Estimates, from a fitted model

Columns: ML-estimated energy gap [eV]; ML-estimated highest phonon frequency [cm⁻¹]
CsBiTe2 (space group P21/c), 0.49 127
Ge₀.₅TePb₀.₅, 0.49 159
In₀.₈₅Al₀.₁₅Ag₁.₇₅Sb₅.₇₅Se₁₁, 1.0 250
KSiAsO₅, 5.4 1090
AgBiO₂, 2.1 576
Na₂.₃Li₀.₇Bi, 0.32 293
YSbHg₀.₀₁Pt₀.₉₉, 0.16 187
B₀.₉Ga₀.₁ (space group P6₃/mmc, #194), 1.8 1109
Cs₃Sb₁.₉Bi₀.₁Br₉, 2.5 209
Te₂.₄S₀.₆Bi₂ (space group R3̄m, #166), 0.25 179
Pb₀.₉₇Ca₀.₀₃MoO₄, 3.6 879
Ba₂Pt₀.₀₅Pd₀.₉₅Sn₂O₈, 2.2 720
Ge₀.₂Sn₀.₈S, 1.3 311
Rb9NdIn3Ag3Br24, 2.7 213
Ba₂MgAs₂, 1.2 250
Ba₀.₆₆Eu₀.₀₀₁Cl₁.₃₃₉Br, 3.1 282